Estimates for ideal, clean interfaces

compound	theory	remark	separation work [J m-2]
Fe (110) (Im-3m)/TaNi2 (110) (I4/mmm) interface	estimated r2SCAN+rVV10	-	4.76
PdCoO2 (0001) (R-3m)/SrH2 (001) (Pnma) interface	estimated r2SCAN+rVV10	this method failed a lab check: work of separation	2.77
Im-3m Fe(110) on I4/mmm Tb2O2Te(102)	estimated r2SCAN+rVV10	this method failed a lab check: work of separation	1.62
NdTe (100) (Fm-3m)/CaSc2O4 (001) (Pnma) interface	estimated r2SCAN+rVV10	this method failed a lab check: work of separation	0.96
ZrRh3 (100) (Pm-3m)/PrMg (111) (Pm-3m) interface	estimated r2SCAN+rVV10	-	3.84
P4mm PbTiO3(100) on R-3m Sr2NBr(0001)	estimated r2SCAN+rVV10	-	0.29
I41/amd MoB(001) on I41/amd ScVO4(101)	estimated r2SCAN+rVV10	this method failed a lab check: work of separation	1.03
Im-3m Fe(110) on Fm-3m PbSe(110)	estimated r2SCAN+rVV10	this method failed a lab check: work of separation	1.79
WC (11-20) (P-6m2)/BN (0001) (P63/mmc) interface	estimated r2SCAN+rVV10	this method failed a lab check: work of separation	0.65
NiF2 (101) (P42/mnm)/CaAl4O7 (100) (C2/c) interface	estimated r2SCAN+rVV10	-	1.15
R-3m Y2C(0001) on R-3c LaAlO3(10-11)	estimated r2SCAN+rVV10	this method failed a lab check: work of separation	1.49
I4/mcm Fe2B(211) on Pbcn V2C(110)	estimated r2SCAN+rVV10	-	4.58
NbAs2 (20-1) (C2/m)/TiN (100) (Fm-3m) interface	estimated r2SCAN+rVV10	-	1.41
Fm-3m Ag(110) on R-3m RbLuS2(0001)	estimated r2SCAN+rVV10	this method failed a lab check: work of separation	0.28
AlGaN2 (100) (Pmc21) [wurtzite (11-20)]/RbO (011) (Immm) interface	estimated r2SCAN+rVV10	-	0.51
Li (110) (Im-3m)/HfB12 (111) (Fm-3m) interface	estimated r2SCAN+rVV10	-	3.57
Tm (10-10) (P63/mmc)/YRh2 (100) (Fd-3m) interface	estimated r2SCAN+rVV10	-	3.72
ZrSi2 (021) (Cmcm)/LiPd (10-11) (P-6m2) interface	estimated r2SCAN+rVV10	-	2.66
P2/c InTaO4(010) on P21/c TaON(100)	estimated r2SCAN+rVV10	-	2.04
CaAg (010) (Cmcm)/Pt2Si (101) (I4/mmm) interface	estimated r2SCAN+rVV10	-	2.31
FePt (001) (P4/mmm)/LiAlSi (100) (F-43m) interface	estimated r2SCAN+rVV10	this method failed a lab check: work of separation	4.01
Fm-3m Ir(110) on Fd-3m ScNi2(100)	estimated r2SCAN+rVV10	-	5.14
Pr (0001) (P63/mmc)/Ti3Al (0001) (P63/mmc) interface	estimated r2SCAN+rVV10	-	2.65
NbPd3 (112) (I4/mmm)/NiAs (10-10) (P63/mmc) interface	estimated r2SCAN+rVV10	-	2.73